Estimates for ideal, clean interfaces

| Compound | Theory | Remark | Interfacial work of separation [J/m²] |
|---|---|---|---|
| Na(100) (Im-3m) grown on RbSmO2(0001) (R-3m) | surrogate r2SCAN+rVV10 | this method failed a lab check: work of separation | 0.16 |
| Re(0001) on top of YTaO4(−111) | surrogate r2SCAN+rVV10 | this method failed a lab check: a work of adhesion's change between two substrates | 1.5 |
| Pm-3m Ti3AlN(100) on P4/nmm CaHCl(001) | surrogate r2SCAN+rVV10 | this method failed a lab check: work of separation | 0.36 |
| La(100) (Fm-3m) grown on Ca2Si(001) (Pnma) | surrogate r2SCAN+rVV10 | this method failed a lab check: work of separation | 1.26 |
| ScAlN2(100) (Pmc21) [wurtzite (11-20)] grown on TlF3(010) (Pnma) | surrogate r2SCAN+rVV10 | - | 3.11 |
| F-43m CdSe(110) on Fm-3m Rb2TeCl6(110) | surrogate r2SCAN+rVV10 | - | 0.19 |
| CuCl(110) (F-43m) grown on Bi2GeTe4(0001) (R-3m) | surrogate r2SCAN+rVV10 | - | 0.26 |
| RuAl(100) (Pm-3m) grown on TiB2(0001) (P6/mmm) | surrogate r2SCAN+rVV10 | - | 6.62 |
| Mo2N(001) (I41/amd) grown on SrGa4(103) (I4/mmm) | surrogate r2SCAN+rVV10 | - | 2.43 |
| BaSrTi2O6(100) (I4mm) [perovskite (110)] grown on Cu3NbS4(110) (P-43m) | surrogate r2SCAN+rVV10 | - | 1.19 |
| Pm-3m LuMg(110) on Cmc21 Ca3Ti2O7(110) | surrogate r2SCAN+rVV10 | this method failed a lab check: work of separation | 1.78 |
| Pmmn Cu3Sn(001) on I4/mcm KInTe2(110) | surrogate r2SCAN+rVV10 | this method failed a lab check: work of separation | 0.85 |
| AlGaAs2(100) (P-4m2) [zincblende (110)] grown on CaSnF6(01-12) (R-3) | surrogate r2SCAN+rVV10 | - | 0.82 |
| CuSe2(101) (Pnnm) grown on Cu(111) (Fm-3m) | surrogate r2SCAN+rVV10 | - | 1.79 |
| Dy2O3(110) (Ia-3) grown on Cu3VSe4(110) (P-43m) | surrogate r2SCAN+rVV10 | - | 0.93 |
| SrO2(001) (I4/mmm) grown on ZrO2(100) (P42/nmc) | surrogate r2SCAN+rVV10 | - | 1.34 |